Output of a DFT surrogate for known or invented materials (not calculations).

Calculations on AgScO₂(0001) [R3̄m] grown on KI(100) [Fm3̄m] with ML-r²SCAN+rVV10 (remark: this method failed a lab check) yield a W_sep of 0.9 J m-2.
Calculations on Nb₃Au(100) [Pm3̄n] grown on MgO(100) [Fm3̄m] with ML-r²SCAN+rVV10 (remark: this method failed a lab check) yield a W_sep of 1.3 J m-2.
Calculations on BaSi₂O₅(100) [Pnma] grown on SrS(100) [Fm3̄m] with ML-r²SCAN+rVV10 (remark: this method failed a lab check) yield a W_sep of 0.4 J m-2.
With ML-r²SCAN+rVV10, we obtain for TiSb₂(110) [I4/mcm] grown on PbTiO₃(100) [P4mm] (remark: this method failed a lab check) a W_sep of 1.1 J m-2.